Estimates for ideal, clean interfaces

Within ML-r2SCAN+rVV10, Pmmn TaNi3(010) on Fm-3m Ag(110) is found to have a W_sep of 3.2 J m-2.

Within ML-r2SCAN+rVV10, P-6m2 MoC(11-20) on P-3m1 PtTe2(0001) is found to have a W_sep of 1.4 J m-2.

F-43m AlSb(111)A on F-43m GaSb(111)A was studied in ML-r2SCAN+rVV10, where its W_sep equals 1.7 J m-2.

P63/mcm Hf5Ge3(10-11) on Pnma Ni2Ge(101) was studied in ML-r2SCAN+rVV10, where its W_sep equals 3.6 J m-2.

C2/m Nb6C5(021) on Pm-3m CoGa(110) was studied in ML-r2SCAN+rVV10, where its W_sep equals 2.8 J m-2.

Pm-3m PrMg(110) on I4/mmm Gd2BiO2(101) was studied in ML-r2SCAN+rVV10, where its W_sep equals 1.7 J m-2.

Within ML-r2SCAN+rVV10, R-3m LiCoO2(0001) on P42/m La2Pd2O5(110) is found to have a W_sep of 1.5 J m-2.

SrNbO3(010) covered by Hf5Ge3(10-10) was studied in ML-r2SCAN+rVV10, where its W_sep equals 3 J m-2.

Within ML-r2SCAN+rVV10, Ti2GaC(0001) covered by Cu3Sn(001) is found to have a W_sep of 3.6 J m-2.

the SrF2(110) (fluorite structure)/CuPd(110) interface was studied in ML-r2SCAN+rVV10 (remark: this method failed a lab check: a work of adhesion's change between two substrates), where its W_sep equals 0.6 J m-2.

the Pd2Si(0001) (Fe2P structure)/Pb(111) interface was studied in ML-r2SCAN+rVV10 (remark: this method has passed no lab check, and failed one on pairs that react), where its W_sep equals 1.8 J m-2.

cubic SrZrO3(110) covered by LaMg3(110) was studied in ML-r2SCAN+rVV10 (remark: this method failed a lab check: work of separation), where its W_sep equals 1.4 J m-2.

Pd(111) covered by TbAs(100) was studied in ML-r2SCAN+rVV10, where its W_sep equals 2.8 J m-2.

BaZrO3(110) covered by PbTi3O7(100) was studied in ML-r2SCAN+rVV10, where its W_sep equals 0.7 J m-2.

Within ML-r2SCAN+rVV10, the B-terminated TaB2(0001) (aluminium diboride structure)/Pt3Sn(111) interface (remark: this method has passed no lab check, and failed one on pairs that react) is found to have a W_sep of 2.7 J m-2.

Within ML-r2SCAN+rVV10, ZnO(10-10) covered by TaAs2(20-1) (remark: this method failed a lab check: work of separation) is found to have a W_sep of 1.1 J m-2.